Within ML-DFT-r2SCAN, NbRuRhGa [No. 47] is found to have a cohesive energy of 5.78 eV/atom.
Within ML-DFT-r2SCAN, BiInO3 [No. 15] (at 300 K) is found to have a lattice thermal conductivity of 2.27 W/(m K).
Li4CaBi2 [No. 166] was studied in ML-DFT-r2SCAN, where its electron polaron binding equals 18 meV.
TlBrF4 [No. 15] was studied in ML-r²SCAN shifted to the HSE06 gap, where its efficiency of an ideal solar cell 0.5 μm thick by direct absorption equals 0.4 %.
Within ML-r²SCAN with HSE06's shift, non-crystalline Ta15.4Li11.5Al6.2B5.4O61.5 (remark: a learned potential made the glass; this method failed a lab check) is found to have a refractive index at 633 nm of 1.871.
Within ML-DFT-r2SCAN, La6MnFe2 [No. 189] is found to have a states at Fermi level of 0.98 per eV per atom.
Mg3Cd3Se2S4O24 [P-1] was studied in ML-DFT-r2SCAN, where its predicted band gap with spin-orbit coupling equals 4.47 eV.
La3Mg2Ga14Pd4Ru3Rh6 [No. 107] was studied in ML-DFT-r2SCAN, where its elastic constant (C11) equals 221 GPa.